Surrogate-model predictions

Q: What does ML-estimated r2SCAN+rVV10 give for a film of α-Pt₂Si(101) on tetragonal Hf₂Ge(112)?
A: The interface separation energy is 3.71 J m-2.

Task: estimate the ML-estimated r2SCAN+rVV10 result for Cmcm ZrSi(010) on Pnma HfSi(110).
Answer: interface separation energy 2.58 J m-2

Q: What does ML-estimated r2SCAN+rVV10 give for Fm-3m Li2Te(111) on R-3m RbDyS2(10-14)?
A: The interface separation energy is 0.62 J m-2.

Task: estimate the ML-estimated r2SCAN+rVV10 result for a film of tetragonal WB(112) on orthorhombic NbB(111).
Answer: interface separation energy 5.1 J m-2

Q: What does ML-estimated r2SCAN+rVV10 give for Pm-3m YPd3(100) on P63/mmc BN(0001) (remark: this method failed a lab check: work of separation)?
A: The interface separation energy is 0.66 J m-2.

Task: estimate the ML-estimated r2SCAN+rVV10 result for a film of cubic FeRh(100) on tetragonal AgGaS₂(101) (remark: this method failed a lab check: work of separation).
Answer: interface separation energy 2.63 J m-2

Q: What does ML-estimated r2SCAN+rVV10 give for Fm-3m TiN(100) on P4/mmm Sr2Nb5O9(001)?
A: The interface separation energy is 2.35 J m-2.

Q: What does ML-estimated r2SCAN+rVV10 give for a film of rhombohedral RbHoSe₂(112̄0) on orthorhombic SrCaGe(001)?
A: The interface separation energy is 0.87 J m-2.